Machine-learning estimates, not calculations

HfZrO4 (Pc), C at a site normally held by O as a nearest neighbour of Te substituting for O, an ordered alloy by estimated HSE06 => equilibrium binding energy at the conduction band's bottom -0.03 eV
bixbyite In2O3 (Ia-3), first-neighbour pair formed by Ge on the In sublattice and one Be atom in an interstitial position by ML-HSE06 (remark: shallow levels aren't counted) => transition level above valence band (+3/+1) 2.51 eV
zinc-blende CdTe, B at a site normally held by Cd in the first coordination shell of interstitial K by ML-estimated HSE06 => fixed-charge binding energy (q = +2) -0.28 eV
alpha-Al2O3 (R-3c), substitutional Zr on the Al sublattice beside Sn in place of one Al atom by surrogate HSE06 => binding energy (positive if they attract) (Sn_Al(+1) + Zr_Al(+1) → Sn_Al–Zr_Al(+2)) -0.39 eV
cubic BN, vacancy-assisted Ge on B sites (with V_B) with charge -2 by ML-predicted r2SCAN => migration barrier 3.56 eV
monoclinic HfO2 (P21/c), nearest-neighbor pair of an extra, interstitial Co atom and Ta at a Hf site by ML-predicted HSE06 (remark: shallow levels aren't counted) => transition level below conduction band (+4/+3) 4.51 eV
A-type La2O3, Sn on La's site next to interstitial Cr by ML-estimated HSE06 (remark: shallow levels aren't counted) => ε(+4/+3) − E_V 1.76 eV
beta-Ga2O3, Cu interstitial beside an O vacancy by ML-estimated HSE06 => binding energy (Fermi level at the conduction band's bottom) 1.03 eV
hafnon, HfSiO4, Al on Hf's site next to W on Si's site by ML-predicted HSE06 (remark: shallow levels aren't counted) => -3/-4 ionization level above the VBM 7.14 eV
BeO (P63mc), -2 state of Sr_Be with a neighbouring V_Be, wurtzite by ML-predicted HSE06 => hopping barrier for long-range diffusion 2.37 eV
β-Si3N4, Be_i-Cr_i pair by ML-estimated HSE06 (remark: shallow levels aren't counted) => energy of the +2/+1 transition above the valence band top 2.95 eV
zinc-blende GaSb, S on Sb's site next to W on Ga's site by ML-predicted HSE06 => binding energy of the complex formed via S_Sb(+1) + W_Ga(+1) → S_Sb–W_Ga(+2) 0.14 eV
wurtzite ZnO, O interstitial beside N at an O site by ML-HSE06 (remark: shallow levels aren't counted) => transition level above valence band (+3/+1) 0.65 eV
C-type Y2O3, one O atom in an interstitial position and the Ga_Y substitutional defect on neighbouring sites by ML-estimated HSE06 => E_B (neutral) 0.5 eV
wurtzite GaN, first-neighbour pair formed by a single Ga interstitial and Ge on the Ga sublattice by estimated HSE06 => complex binding energy for total charge +2 -0.23 eV
Cu2O (Pn-3m), nearest-neighbour pair of Mg occupying one Cu site and the Mo-on-Cu substitution by ML-HSE06 => charge-conserving binding energy for Mg_Cu(+1) + Mo_Cu(+1) → Mg_Cu–Mo_Cu(+2) -0.32 eV
ZnS (F-43m), Hf_Zn bound to a nearest-neighbour Zn vacancy in charge state -1, zinc-blende by surrogate r2SCAN => migration barrier 1.59 eV
germanium, P_Ge-S_Ge pair by ML-HSE06 => binding energy of the -1 complex 0.94 eV
monoclinic ZrO2, extra, interstitial sodium atom beside a Ge_Zr substitution by surrogate HSE06 => binding energy with pair and constituents neutral 1.82 eV
4H-SiC, P_Si-Sb_C pair by surrogate HSE06 (remark: shallow levels aren't counted) => E(+2/0) − E_VBM 2.64 eV
wurtzite AlN, La substituting for Al paired with an extra, interstitial N atom by ML-HSE06 => binding energy (positive if they attract) (Fermi level at mid-gap) 0.48 eV
zinc-blende GaAs, vacancy left by a missing As atom paired with a single As atom replacing Ga at nearest-neighbour distance by surrogate HSE06 => energy lowering upon pairing, As_Ga(+1) + v_As(-1) → As_Ga–v_As(0) 1.47 eV
InP, Cr in interstitial configuration carrying total charge +3, zinc-blende by surrogate HSE06 => kinetic barrier to long-range diffusion 1.57 eV
zinc-blende GaP (F-43m), Be_Ga-O_P pair by estimated HSE06 => binding energy for Be_Ga(-1) + O_P(-1) → Be_Ga–O_P(-2) 0.02 eV